Output of a DFT surrogate for real and hypothetical materials (not calculations):

formula & space group & method & remark & result \\
\hline
Mn$_{2}$Bi$_{2}$As$_{3}$Au$_{6}$ & P$\bar{1}$ & ML-r²SCAN & - & lowest-energy plasmon 12.7 eV \\
ScAuS$_{2}$ & P3m1 & ML-r²SCAN & - & hole Fröhlich coupling constant 0.87 \\
Li$_{2}$Cu$_{2}$As$_{2}$O$_{7}$F$_{2}$ & C2/c & ML-r²SCAN & - & predicted smallest direct band-gap energy E$_{g}$,dir 1.65 eV \\
Pt3Sn(111) on Al-ended Ta2AlC(0001) (211 MAX structure) & - & ML-r²SCAN+rVV10 & this method failed a lab check & work of adhesion (lesser of the work of separation and twice the metal surface energy) 3.49 J/m^2 \\
TlSrCrF6 & Ima2 & ML-r²SCAN+U shifted to the HSE06 gap & - & c-axis refractive index at 589 nm 1.60 \\
Pt$_{5}$HfP & P4/mmm & ML-r²SCAN & - & maximum Drude plasma frequency 3.44 eV \\
zinc rhodate & Pnma & ML-r²SCAN & - & average phonon frequency ⟨ω⟩ 381 cm^-1 \\
Sn$_{2}$AuMg & P2$_{1}$/m & ML-r²SCAN & - & interband imaginary permittivity ε″ at 5 eV 3.78 \\
IGZO(11$\bar{2}$0) [R3m] deposited on magnesium fluoride (110) [P4$_{2}$/mnm] & - & ML-r²SCAN+rVV10 with HSE06 band edges & - & electron barrier from MgF$_{2}$ into InGaZnO$_{4}$ -3.23 eV \\
CuP$_{2}$Te$_{4}$ & Fd$\bar{3}$m & ML-r²SCAN & - & A$_{U}$ 0.35 \\
SrCeN2 & R-3m & ML-HSE06 & - & predicted band gap including spin-orbit coupling 2.13 eV \\
SnGeTeS & I$\bar{4}$c2 & ML-GW (G0W0 from HSE06) & - & predicted smallest direct band-gap energy E$_{g}$,dir 1.04 eV \\
DyBiO$_{3}$ & Pnma & ML-r²SCAN & - & phonon free energy at 1000 K -313 meV atom⁻¹ \\
Mg2Ti6Cr3Hg7Ru3 & P4mm & ML-r²SCAN & - & interband imaginary permittivity ε″ at 1 eV 37.0 \\
In$_{2}$Zn$_{4}$SiAl$_{3}$ & P$\bar{4}$m2 & ML-r²SCAN & - & reflectivity at 650 nm 78.1 % \\
Y4Ge5 & Cmcm & ML-r²SCAN & - & absorptance averaged over the solar spectrum in the opaque limit 46.8 % \\